Mn₀.₂₁Zn₀.₇₉TiO₃ is associated with an ML-estimated band-gap energy of 2.85 electronvolts.
Rb₂Gd₄Cu₃.₈Ag₀.₂S₉ is associated with an ML-estimated band-gap energy of 1.70 electronvolts.